ML estimates for possibly hypothetical materials (not simulated directly).

Calculations on orthorhombic ZrRhTe4 (Pmn21) with ML-r2SCAN+D4, from the Fermi surface yield a direction-averaged plasma frequency of 2.42 eV.

With ML-r2SCAN+rVV10 on a learned potential's paths, we obtain for Te migration by the vacancy mechanism in KCuZnTe2 (Pnma) (charge: -2, path: the easiest) a migration energy of 0.83 eV.

With ML-r2SCAN+rVV10, we obtain for ZrS3(001) deposited on La2SiO5(10-1) (remark: this method failed a lab check) a work of separation per unit area of 0.35 J/m².

Calculations on Sc4GaZrC2 (P-6m2) with ML-r2SCAN yield a shear modulus G of 55 GPa.

With ML-r2SCAN+rVV10 with HSE06 band edges, we obtain for Ba3MgNb2O9(11-20) on a cubic C(100) substrate an Ev(film) - Ev(substrate) of -2.43 eV.

With ML-HSE06 + SOC, we obtain for Si0.03125Ge0.96875/Ge on AlAs0.8125Sb0.1875(110) (remark: this method failed a lab check) an Ec(second layer) - Ec(first layer) of 0.01 eV.

Calculations on orthorhombic PtTh2 (Pnnm) with ML-r2SCAN yield a bulk modulus B0 of 89 GPa.

Calculations on a film of Hf0.5Y0.5O1.5N0.17 on SiGe with ML-r2SCAN with hybrid band edges (remark: a learned potential made the glass; this method failed a lab check) yield an Ec(insulator) - Ec(semiconductor) of 1.92 eV.

Calculations on cubic AgLa5Se8 (F-43m) (at T = 300 K) with ML-r2SCAN+rVV10 yield a lattice thermal conductivity κl in the absence of isotopic disorder of 1.12 W m-1 K-1.

With ML-r2SCAN, we obtain for a neutral N vacancy in Y4SiN4 (P4/nmm) (N-rich) an E_f of 3.34 eV.

Calculations on the (110) surface of orthorhombic YPt3Al2 (Imma) with ML-r2SCAN yield a work function φ of 4.23 eV.

Calculations on ZnCdTeSe (P-4m2) with ML-r2SCAN and r2SCAN+rVV10 yield a static εr of 10.3.